{"formula": "melt-quenched amorphous TiO2–ZrO2–HfO2–La2O3 (59.1 mol% TiO2, 28 mol% ZrO2, 9.3 mol% HfO2, 3.6 mol% La2O3)", "xc": "ML-r²SCAN", "remark": "a learned potential made the glass", "static dielectric constant": 26.9}
{"formula": "melt-quenched amorphous SiO2–Al2O3–P2O5 (77.3 mol% SiO2, 19.6 mol% Al2O3, 3.1 mol% P2O5)", "xc": "ML-r²SCAN", "remark": "a learned potential made the glass", "static dielectric constant": 4.62}
{"formula": "Mn4Al3Sn(102) surface", "sg": "P4/nmm", "xc": "ML-r²SCAN", "electron work function [eV]": 4.32}
{"formula": "CaGaAsSe", "sg": "R-3", "xc": "ML-r²SCAN", "total (electronic + ionic) dielectric constant": 13.5}
{"formula": "Cs9Bi3B4As2", "sg": "P63/mmc", "xc": "ML-r²SCAN and r²SCAN+rVV10", "high-frequency relative permittivity": 5.34}
{"formula": "trigonal SiO2 (10-10)/CuBSe2 (101) heterointerface", "xc": "ML-r²SCAN+rVV10 with HSE06 band edges", "band offset VBM(SiO2) − VBM(CuBSe2) [eV]": -3.96}
{"formula": "Zr (0001) contact to ML Sb2Te3", "xc": "ML-r²SCAN+rVV10 with HSE06 band edges", "remark": "this method failed a lab check", "Ec − EF at the interface [eV]": -0.14}
{"formula": "melt-quenched amorphous Ag9Te91 (at.%)", "xc": "ML-r²SCAN+rVV10", "remark": "a learned potential made the glass", "E [GPa]": 23.7}